Machine-learning estimates, not calculations

ML-HSE06 hybrid DFT predicts that Ca on Sn's site next to Mg on Sn's site in rutile SnO2 (space group P42/mnm) has a complex binding energy for neutral pair from neutral constituents (positive if bound) of 1.79 eV. surrogate HSE06 hybrid DFT gives Ti_{Hf}–H_{i} in monoclinic hafnium oxide a complex binding energy for (Ti_{Hf}-H_{i})^2- from Ti_{Hf}^- + H_{i}^- (positive if bound) of -0.1 eV. estimated r2SCAN meta-GGA gives P migration by the vacancy mechanism in Al2O3 (space group R-3c) (corundum, on O's site, paired with a vacancy of O, charge +1) a migration barrier of 2.66 eV. ML-predicted HSE06 hybrid DFT predicts that N on O's site next to Sc on Hf's site in HfSiO4 (space group I41/amd) has a complex binding energy for (N_{O}-Sc_{Hf})^4+ from N_{O}^5+ + Sc_{Hf}^- (positive if bound) of 2.3 eV. surrogate HSE06 hybrid DFT gives As_{Si}–O_{N} in β-silicon nitride (space group P6_3/m) (remark: shallow levels aren't counted) an E(0/2+) - E_VBM of 1.63 eV. ML-predicted HSE06 hybrid DFT gives a vacancy of Sc next to interstitial Cu in cubic Sc2O3 (space group Ia-3) a complex binding energy for (Vac_{Sc}-Cu_{i})^2- from Vac_{Sc}^3- + Cu_{i}^+ (positive if bound) of 2.37 eV. ML-estimated HSE06 hybrid DFT gives C_{Ge}–S_{Si} in zincblende SiGe (ordered alloy) (remark: shallow levels aren't counted) an E_CBM - E(0/+) of 0.68 eV. surrogate HSE06 hybrid DFT gives F_{C}–K_{i} in 4H-silicon carbide (remark: shallow levels aren't counted) an E(2+/3+) - E_VBM of 0.4 eV. estimated HSE06 hybrid DFT gives Ga_{N}–N_{i} in wurtzite aluminum nitride (space group P6_3mc) (remark: shallow levels aren't counted) an E(3−/2−) - E_VBM of 5.01 eV. surrogate HSE06 hybrid DFT predicts that an interstitial chlorine atom next to an interstitial vanadium atom in c-silicon (remark: shallow levels aren't counted) has an E(+/2+) - E_VBM of 0.43 eV. ML-predicted HSE06 hybrid DFT gives a vacancy of Zn next to interstitial vanadium (V, which isn't a vacancy) in InGaZnO4 (space group P2/m) (an ordered alloy) a complex binding energy for (Vac_{Zn}-vanadium_{i})^+ from Vac_{Zn}^2- + vanadium_{i}^3+ (positive if bound) of 4.55 eV. estimated HSE06 hybrid DFT predicts that As_{Ga}–Ca_{Ga} in cubic gallium arsenide (remark: shallow levels aren't counted) has an E_CBM - E(0/+) of 0.56 eV. surrogate HSE06 hybrid DFT predicts that Re_{Zr}–Sb_{Zr} in HZO (space group Pc) (ordered alloy) has a complex binding energy for Fermi level at the conduction band minimum (positive if bound) of -0.49 eV. surrogate r2SCAN meta-GGA gives interstitial platinum (Pt_{i}) diffusion in boron nitride (space group F-43m) (zinc-blende, q = 0) a migration barrier of 1.55 eV. ML-predicted r2SCAN meta-GGA gives migration of the Re_{Ga}–Vac_{Ga} pair in gallium oxide (space group C2/m) (β-phase, q = -2) a migration barrier of 2.71 eV. ML-predicted HSE06 hybrid DFT predicts that interstitial argon (Ar_{i}) diffusion in zirconia (space group P4_2/nmc) (tetragonal, q = 0) has a migration barrier of 1.26 eV.